Estimates, from a fitted model

For each compound: ML-estimated refractive index; ML-estimated band-gap energy [electron-volts]; ML-estimated characteristic Debye temperature [K]
Ca2.76Al2Ag0.24Ge3O12 (space group Ia-3d) | 1.79, 4.58, 650
calcium rubidium fluoride (CaRb2F4) (space group I4/mmm) | 1.40, 10.26, 292
BaCuP4O12 | 1.62, 3.49, 394
Na6CuAsNO5 | 1.67, 2.48, 363
aluminum bismuth selenide (AlBiSe3) (space group R3m) | 3.52, 1.15, 188
Li2LaN5O15 | 1.61, 4.93, 298
erbium yttrium oxide (ErYO3) | 1.94, 5.80, 445
Nd2Al0.3Si2.5N3.7O3.5 | 2.03, 4.57, 527